These calculated values have been blurred a little, so none is exact

cubic GaSb, missing Ga atom beside substitutional Zn on the Ga sublattice | approximate HSE06 | transition level for -2/-3 relative to the VBM: 0.68 eV
monoclinic HfO2 (space group P21/c), Ti on the Hf sublattice paired with Ba on the Hf sublattice at nearest-neighbour distance | approximate HSE06 | stabilization energy of the pair in Ba_Hf(-2) + Ti_Hf(-1) → Ba_Hf–Ti_Hf(-3): -0.32 eV
4H-SiC, F_i interstitial beside sulfur at a carbon site | approximate HSE06 | binding energy (positive if they attract) (S_C(0) + F_i(-1) → S_C–F_i(-1)): 0.6 eV
MgO, mobile interstitial Hf in the +2 charge state, rock-salt, unpaired electrons: 2 | approximate r2SCAN (remark: If the spin changes on the way, to 0 unpaired electrons, the barrier in r2SCAN could be as low as 0.82 eV; If the spin changes on the way, to 0 unpaired electrons, the barrier in HSE06 could be as low as 0.78 eV) | migration barrier (in all three dimensions): 1.77 eV
wurtzite GaN (space group P63mc), Li_Ga substitution next to an extra, interstitial Li atom | approximate HSE06 | binding energy of the pair in charge state 0: 1.38 eV
zinc-blende InP (space group F-43m), Se substituting for P and the Sn_In substitutional defect side by side | approximate HSE06 | location of ε(+1/0) above the valence band edge: 1.49 eV
m-ZrO2, Hf atom occupying a Zr site paired with a Ti_Zr substitution | approximate HSE06 | transition level above valence band (+1/0): -0.21 eV
monoclinic Ga2O3, Zn on Ga's site next to Zn on Ga's site | approximate HSE06 | fixed-charge binding energy (q = 0): 0.29 eV
diamond cubic Si (space group Fd-3m), single Ga atom replacing Si as a nearest neighbour of P at a site normally held by Si | approximate HSE06 | neutral complex dissociation energy: 2.21 eV
wurtzite AlN, B substituting for Al as a nearest neighbour of an empty Al lattice site | approximate HSE06 (remark: B_Al–v_Al can rearrange into a lower defect) | -2/-3 transition level relative to the CBM (downward): 2.16 eV
2H-MoS2 (space group P63/mmc), O on S's site next to Ti on Mo's site | approximate HSE06 | binding energy (positive if they attract) (between neutral defects): 0.22 eV
bixbyite Y2O3, single O vacancy adjacent to F at a site normally held by O | approximate HSE06 (remark: F_O–v_O(-1) has rearranged away from the named sites) | binding energy for F_O(-1) + v_O(0) → F_O–v_O(-1): 0.26 eV
anatase TiO2 (space group I41/amd), complex of Al substituting for Ti and the Mg-on-Ti substitution at nearest-neighbour separation | approximate HSE06 (remark: the host may rearrange around Al_Ti–Mg_Ti(0)) | distance of the 0/-3 level below the conduction band: 2.57 eV
2H-WS2 (space group P63/mmc), Mo_W substitution next to interstitial H | approximate HSE06 | neutral complex dissociation energy: 0.62 eV
corundum (Al2O3), first-neighbour pair formed by substitutional C on the O site and one Mg atom in place of a host Al atom | approximate HSE06 (remark: C_O–Mg_Al(+5) may not be converged; C_O(+6) may not be converged) | binding energy (positive if they attract) (Fermi level at the valence band's top): 2.09 eV
2H-WSe2, nearest-neighbour pair of the N_Se substitutional defect and a vacancy on the W sublattice | approximate HSE06 (remark: N_Se–v_W(0) is lower with its parts further apart) | transition level for 0/-1 relative to the VBM: 0.64 eV
ZrSiO4 (space group I41/amd), P_Si-Y_Zr pair | approximate HSE06 | energy of the +1/0 transition above the valence band top: -0.23 eV
bcc Nb, Au_Nb-V_Nb pair | approximate r2SCAN | migration barrier (in all three dimensions): 1.3 eV
wurtzite BeO, nearest-neighbor pair of lithium at a beryllium site and boron at a beryllium site | approximate HSE06 (remark: some electrons of B_Be–Li_Be(-4) may be the host's own; B_Be–Li_Be(-4) may not be converged) | binding energy of the complex formed via B_Be(-3) + Li_Be(-1) → B_Be–Li_Be(-4): -1.43 eV
rhombohedral LaAlO3, complex of F in place of one O atom and Si on the Al site | approximate HSE06 (remark: at or just beyond a band edge in HSE06) | +2/0 transition level relative to the CBM (downward): -0.36 eV
zinc-blende GaAs, S at a site normally held by As with a single Sn atom replacing Ga as its nearest neighbour | approximate HSE06 | defect-pair binding energy for S_As(+1) + Sn_Ga(+1) + 2 e⁻ → S_As–Sn_Ga(0): 0.5 eV
SnO2 (space group P42/mnm), interstitial B diffusion, rutile, charge +3 | approximate r2SCAN | long-range migration barrier (along [0 0 1]): 1.19 eV
hcp titanium (space group No. 194), vacancy-mediated vanadium diffusion on the Ti sublattice | approximate DFT (r2SCAN) (remark: The search reached its limit of time before it had tried every likely hop, so a lower path is likelier than usual) | migration barrier for 3D percolation: 0.52 eV
Hf0.5Zr0.5O2 in hafnia's polar orthorhombic form, with Hf and Zr in alternate (001) planes, F on O's site next to a vacancy of O | approximate HSE06 | transition level for +1/0 relative to the VBM: 4.62 eV